| Formula | Theory | Remark | Effective work function [eV] |
|---|---|---|---|
| BaLa on amorphous HfO2 with 2 O/nm² between them | ML-r2SCAN | a learned potential made the glass; this method failed a lab check | 3.25 |